# Values estimated by a neural network for real and hypothetical materials

ML-r2SCAN+rVV10 run on a-Zn0.86Al0.14O1.07 (remark: a learned potential made the glass) finished: mass density = 5.1 g/cm³
ML-r2SCAN+rVV10 run on a-In0.69Nb0.25Mg0.06O1.72 (remark: a learned potential made the glass) finished: mass density = 6.2 g/cm³
ML-r2SCAN+rVV10 run on a-Hf0.72Ti0.18Zr0.1O2 (remark: a learned potential made the glass) finished: mass density = 8.2 g/cm³
ML-r2SCAN+rVV10 run on amorphous Si48La36Ni16 oxide (remark: a learned potential made the glass) finished: mass density = 4.5 g/cm³